Surrogate-model predictions

- β-Ga2O3, C_Ga-N_i complex: surrogate HSE06 pair binding energy at total charge 0 2.34 eV